Compound	Space group	Functional	Plasma frequency [eV]
ordered Mg0.5Zn0.5GaW2	R-3m	ML-r2SCAN	3.83
Sc2Si	Pnma	ML-r2SCAN	1.73